A fitted model's guesses for possibly hypothetical materials (not simulated directly):

We ran ML-r2SCAN on FeAu5Ir2 [Pbam] and found that its max. atomic moment is 3.45 Bohr magnetons.